# Estimates from a network trained on simulations (not calculations)

Calculations on orthorhombic HfMgZn3 (No. 63) with ML-DFT (r2SCAN) yield a modulus of hydrostatic compression of 88 GPa. With ML-DFT (r2SCAN), we obtain for LuNbO4 (I41/a) a modulus of hydrostatic compression of 157 GPa. Calculations on tetragonal Ba2Fe3O2Sb2 (No. 139) with ML-DFT (r2SCAN) yield a modulus of hydrostatic compression of 63 GPa. With ML-r²SCAN+U, we obtain for orthorhombic O4SiZn2 (No. 62) a modulus of hydrostatic compression of 87 GPa. With ML-DFT (r2SCAN), we obtain for Ca2SiO4 (P21/m) a modulus of hydrostatic compression of 86 GPa. Calculations on orthorhombic Ru3Sc2W (No. 65) with ML-DFT (r2SCAN) yield a modulus of hydrostatic compression of 199 GPa. With ML-DFT (r2SCAN), we obtain for RhGaO3 (R-3c) a modulus of hydrostatic compression of 232 GPa. Calculations on hexagonal Bi2Hf6Sr (No. 189) with ML-DFT (r2SCAN) yield a modulus of hydrostatic compression of 80 GPa. Calculations on monoclinic Bi4Sb3Te (No. 6) with ML-r²SCAN+rVV10 yield a modulus of hydrostatic compression of 40 GPa. With ML-DFT (r2SCAN), we obtain for TaTiPb2O6 (C2) a modulus of hydrostatic compression of 105 GPa. With ML-DFT (r2SCAN), we obtain for trigonal Ir2MgSi2Y (No. 164) a modulus of hydrostatic compression of 137 GPa. With ML-DFT (r2SCAN), we obtain for tetragonal Ga7Ti (No. 123) a modulus of hydrostatic compression of 79 GPa. Calculations on orthorhombic AlCs2Li3O4 (No. 72) with ML-DFT (r2SCAN) yield a modulus of hydrostatic compression of 50 GPa. Calculations on orthorhombic Ir2MgSc (No. 31) with ML-DFT (r2SCAN) yield a modulus of hydrostatic compression of 160 GPa. With ML-DFT (r2SCAN), we obtain for tetragonal Co5InLa4 (No. 123) a modulus of hydrostatic compression of 59 GPa. Calculations on cubic Ba3Ge3La2O12 (No. 230) with ML-DFT (r2SCAN) yield a modulus of hydrostatic compression of 96 GPa.